Values estimated by a neural network (not calculations):

Calculations on BaV4O9 [P4/n] with ML-PBEsol+U (remark: without LO-TO splitting) yield a highest zone-center phonon of 1019 cm⁻¹.

Calculations on AlOF [Pmn2₁] with ML-r2SCAN+U (remark: without LO-TO splitting) yield a highest zone-center phonon of 861 cm⁻¹.

With ML-r²SCAN, we obtain for C₁₀H₁₈O₄Pb [P-1] (remark: without LO-TO splitting) a highest zone-center phonon of 3222 cm⁻¹.

Calculations on Sr2CuH5 [Ama2] with ML-r2SCAN+rVV10 (remark: without LO-TO splitting) yield a highest zone-center phonon of 1614 cm⁻¹.

Calculations on Ca₂GaAlO₄ [P-3m1] with ML-r²SCAN (remark: without LO-TO splitting) yield a highest zone-center phonon of 755 cm⁻¹.

Calculations on AsMnCoF₆ [P3] with ML-r2SCAN+U (remark: without LO-TO splitting) yield a highest zone-center phonon of 542 cm⁻¹.

Calculations on LaInO₃ [P-1] with ML-r2SCANh (remark: without LO-TO splitting) yield a highest zone-center phonon of 618 cm⁻¹.

Calculations on Cs6Sc2BiI2Cl3 [P3m1] with ML-r²SCAN (remark: without LO-TO splitting) yield a highest zone-center phonon of 256 cm⁻¹.